ScAg (Pm-3m) by ML-r2SCAN → ρ(300 K) 19 micro-ohm cm
AgAl2AsTe2 (I-4m2, #119), V(Ag)⁰, Ag-rich regime by ML-r2SCAN+rVV10 → ΔEf 0.2 eV
Cs3AuSe2 (R-3c) by ML-r2SCAN, quasi-harmonic to first order → average linear CTE at room temperature (r2SCAN) 25 ppm/K
DyPt7Al5 (Imm2, #44) by ML-r2SCAN → rigidity modulus 73 GPa
CdMg2Se3 (Cc, #9) by ML-r2SCAN and r2SCAN+rVV10 → static εr 8
amorphous La–Ni–Mo (41 at.% La, 35 at.% Ni and 24 at.% Mo) by ML-r2SCAN (remark: a learned potential made the glass) → density 7.5 g cm⁻³
largely disordered Be on top of a-ZrO2 by ML-r2SCAN (remark: a learned potential made the glass) → unrelaxed work of separation 2.7 J m⁻²
CsCu2NbS4 (Ama2, #40), V(Cu)⁰, Cu-rich regime by ML-r2SCAN → ΔEf 1.5 eV
ZnInBi (P-62m, #189) by ML-r2SCAN → rigidity modulus 8 GPa
Sr5BaS6 (C2/m), (10-1) surface by ML-r2SCAN+rVV10 → surface formation energy 0.5 J m⁻²
Sr2Sn3P6O20 (P2_1, #4) by ML-r2SCAN → K0 35 GPa
AlP/Al0.5625Ga0.4375As0.875Sb0.125 on GaAs(001) by ML-HSE06 + SOC (remark: this method failed a lab check) → valence band offset (first layer relative to the second layer) -0.9 eV